Task: estimate the ML-r2SCAN+rVV10 with HSE06 band edges result for P-62m TaN(11-20) on P63/mmc Sc2O2S(0001) (remark: this method failed a lab check).
Answer: barrier height Φ_Bn 1.81 eV